About these data: all values are estimated by a machine-learned model of the named method and are neither calculated nor measured. Some random noise has been added.

The estimated r2SCAN+rVV10 value of the relaxed work of separation (impurity left on the energetically preferred surface) for Ta2C(01-11) (anti-CdI2 structure) covered first with Zr impurities at 7.2e14 cm⁻² and then with Y(0001) (remark: this method has passed no lab check, and failed one on pairs that react) is 2.4 J/m2.
Checked the estimated r2SCAN+rVV10 relaxed film-substrate work of separation for IrO2(110) (rutile structure) covered first with 5.8e14 atoms/cm² of C and then with Cu3Au(111) (remark: this method has passed no lab check, and failed one on pairs that react) and got about 1.91 J/m2.
As for Tl(0001) bonded to B-ended W2B(001) (CuAl2 structure) with C at 0.50 monolayer coverage in between (remark: this method has passed no lab check, and failed one on pairs that react), the relaxed interfacial work of separation with estimated r2SCAN+rVV10 comes out at about 1.3 J/m².
Estimated interfacial work of separation for Sr-ended SrZrO3(101) (orthorhombic perovskite structure) covered first with 11.9 atoms/nm² of Si and then with Mo(110) (remark: not checked against measurements) (estimated r2SCAN): about 0.73 J/m2.
Estimated r2SCAN puts the interfacial work of separation for the Ir(111)/wurtzite-type ZnO(10-10) interface with Ti at 13.9 atoms per nm² (remark: not checked against measurements) at about 2.72 J/m2.
We report the estimated r2SCAN+rVV10 work of separation (relaxed separated slabs minus the joined interface, per unit area, with the impurity on its preferred side) for a layer of Nb(110) on a substrate of polar orthorhombic hafnia-type ZrO2(210) with 2.6 atoms of Si per square nanometre sandwiched between them (remark: this method failed a lab check: a work of adhesion's change between two substrates) as 1.7 J/m².
In this work, the work of separation for rock salt-type NbN(001) covered first with a sheet density of 1.1e15 H atoms per cm² and then with Re(0001) (remark: not checked against measurements) at the estimated r2SCAN level is 1.0 J/m2.
If you need the impurity-modified work of separation for CuAu(101)/C49-type TiSi2(010) with S at a dose of 1.1e15 cm^-2 between film and substrate (remark: this method has passed no lab check, and failed one on pairs that react), estimated r2SCAN+rVV10 gives 1.1 J/m².
If you need the relaxed adhesion energy (work per area to split the interface, minimized over which surface keeps the impurity) for TiN(001) on W5Si3-type Mo5Si3(101) with 6.7 atoms/nm² of S between them (remark: not checked against measurements), estimated r2SCAN gives 0.76 J/m2.
Modelling the Pt(111)/corundum-type Al2O3(0001) boundary decorated with 11.5 atoms/nm² of B (remark: not checked against measurements) with estimated r2SCAN, one finds that the relaxed adhesion energy (work per area to split the interface, minimized over which surface keeps the impurity) is 0.9 J/m2.
In estimated r2SCAN+rVV10, the relaxed separation energy per unit area associated with the Ca(001)/aluminium diboride-type ScB2(10-11) interface with Mn impurities at 1.3e15 cm⁻² (remark: this method has passed no lab check, and failed one on pairs that react) is 2.46 J/m².
Estimated r2SCAN+rVV10 predicts the work of separation (relaxed separated slabs minus the joined interface, per unit area, with the impurity on its preferred side) for Li(110) on Ta2C(0001) (anti-CdI2 structure) with 1.0e15 atoms/cm² of H between them (remark: this method has passed no lab check, and failed one on pairs that react) to be 2.0 J/m².
Property: work of separation after relaxation; system: Cu3Au(111) bonded to rutile-type IrO2(110) with 6.7 atoms of Cl per square nanometre in between (remark: this method has passed no lab check, and failed one on pairs that react); estimated r2SCAN+rVV10 value: about 0.8 J/m².
Within the estimated r2SCAN approximation, the relaxed film-substrate work of separation for a layer of Ag(111) on a substrate of PtCoO2(01-12) (delafossite structure) with O at a coverage of 0.33 ML sandwiched between them (remark: not checked against measurements) takes the value about 1.6 J/m².
Q: What is the estimated r2SCAN relaxed work of adhesion for the CuAu(101)/rock salt-type TaC(001) stack with 12.6 atoms/nm² of S between the layers (remark: not checked against measurements)? A: about 0.57 J/m².
